Surrogate-model predictions

tetragonal CuAu(110) on face-centered cubic Al(110) / ML-estimated r2SCAN+rVV10 / work of separation 2.65 J m-2
NaCl-type ThP(100) on tetragonal BaZrN$_{2}$(001) / ML-estimated r2SCAN+rVV10 (remark: this method failed a lab check: work of separation) / work of separation 1.47 J m-2
hexagonal Tc(0001) on K2NiF4-type Ba$_{2}$ZrS$_{4}$(001) / ML-estimated r2SCAN+rVV10 (remark: this method failed a lab check: work of separation) / work of separation 1.62 J m-2
rhombohedral MgCN$_{2}$(01-12) on hexagonal AlN(10-10) / ML-estimated r2SCAN+rVV10 / work of separation 1.95 J m-2
Fm-3m CdF2(110) on Cmcm La3TaO7(001) / ML-estimated r2SCAN+rVV10 / work of separation 1.97 J m-2
Fm-3m ScB12(110) on Fm-3m Mg2Si(110) / ML-estimated r2SCAN+rVV10 (remark: this method failed a lab check: work of separation) / work of separation 2.48 J m-2
I4/mmm Sr3Ti2O7(001) on I4/mmm Ba2ZrS4(001) / ML-estimated r2SCAN+rVV10 / work of separation 0.54 J m-2
cubic BaNbO$_{3}$(100) on hexagonal LaSeF(10-14) / ML-estimated r2SCAN+rVV10 (remark: this method failed a lab check: work of separation) / work of separation 1.22 J m-2
P63/mmc Ti2AlN(0001) on Pnma Nb2C(100) / ML-estimated r2SCAN+rVV10 / work of separation 3.62 J m-2
cubic TiC(100) on B1 KF(100) / ML-estimated r2SCAN+rVV10 (remark: this method failed a lab check: work of separation) / work of separation 0.3 J m-2
hexagonal Nd(0001) on tetragonal TiAl$_{3}$(001) / ML-estimated r2SCAN+rVV10 / work of separation 2.7 J m-2
tetragonal Sn(110) on hexagonal Tc(10-10) / ML-estimated r2SCAN+rVV10 / work of separation 2.87 J m-2
P21/c Bi2O3(10-1) on Pm-3m SrTiO3(100) / ML-estimated r2SCAN+rVV10 / work of separation 1 J m-2
β-Ta$_{2}$N(0001) on cubic ZrMo$_{2}$(111) / ML-estimated r2SCAN+rVV10 / work of separation 6.7 J m-2
hexagonal Re(10-11) on hexagonal Ta$_{2}$AlC(0001) / ML-estimated r2SCAN+rVV10 / work of separation 6.4 J m-2
α-Co$_{2}$Si(101) on rhombohedral CuRhO$_{2}$(10-14) / ML-estimated r2SCAN+rVV10 (remark: this method failed a lab check: work of separation) / work of separation 3.28 J m-2
P21/c Ca3WO6(10-1) on P-4m2 InGaAs2(100) [zincblende (110)] / ML-estimated r2SCAN+rVV10 / work of separation 1.24 J m-2
R-3m PtCoO2(0001) on P42/mnm CrO2(100) / ML-estimated r2SCAN+rVV10 / work of separation 2.74 J m-2
Pm-3m TiRe(100) on Pnma SrRuO3(100) / ML-estimated r2SCAN+rVV10 / work of separation 3.51 J m-2
cubic MgPd(100) on face-centered cubic Pb(100) / ML-estimated r2SCAN+rVV10 / work of separation 2.25 J m-2
tetragonal Ta$_{3}$B$_{2}$(110) on cubic Nb$_{3}$Pt(110) / ML-estimated r2SCAN+rVV10 / work of separation 5.38 J m-2
fcc Cu(100) on tetragonal NbAs(001) / ML-estimated r2SCAN+rVV10 / work of separation 4.13 J m-2
tetragonal TaAs(001) on B1 LiH(100) / ML-estimated r2SCAN+rVV10 (remark: this method failed a lab check: work of separation) / work of separation 0.31 J m-2
rutile-type RuO$_{2}$(100) on cubic PrH$_{2}$(111) / ML-estimated r2SCAN+rVV10 / work of separation 3.62 J m-2